Estimates, from a fitted model

Columns: ML-estimated bandgap [eV]; ML-estimated enthalpy of formation from the elements [eV/at.]; ML-estimated Debye temperature [K]
MnHg₃S₄ | 1.50 -0.44 163
Rb₂Mo₃Se₃S₁₆ | 1.70 -0.56 193
TlP2C3S10 | 2.79 -0.11 186
FeYO₂ | 1.93 -2.72 399
CsZn₄In₄.₅Ga₀.₅Te₁₂ | 1.60 -0.53 167
Rb₂NaCeF₆ (Fm3̄m) | 4.20 -3.56 285
Sm2NiIrO6 | 0.58 -2.46 367
NaNdO₂ | 5.09 -2.97 401
HoFe₀.₇₉Cr₀.₂₁O₃ | 1.98 -2.91 472
Cs₂Na₀.₅K₀.₅SbCl₆ | 3.25 -1.76 164
RbNSe₂O₆ | 3.63 -0.87 221
Rb₃Li(MoO₄)₂ (P3̄m1) | 4.62 -2.23 235
SrLi₂SiS₄ | 4.34 -1.60 349
CsRb(ZrSe4)2 | 1.69 -1.20 171
Sc0.25Al1.75O3 | 7.41 -3.52 904
Nb₁.₉₄Ta₀.₀₆Cu₃O₈ | 2.49 -1.91 376
Bi₁.₉₉Sb₀.₀₁S₃ | 1.29 -0.30 193
Ce₀.₈₅Tb₀.₁₅ClO | 2.99 -3.50 322
CaNi₂N₂ | 0.73 -0.48 467
BaLiP3O9 | 7.88 -2.76 409
La₀.₀₄Ce₀.₉₆O₁.₉₇₅ | 3.21 -3.80 452
As₁.₄P₀.₆Se₃ (P2₁/c) | 2.02 -0.15 172
Ba₃Dy₂P₄Se₁₆ (Pbcn) | 2.16 -1.15 184
Hg0.93Zn0.07Te0.96S0.04 | 0.20 -0.18 139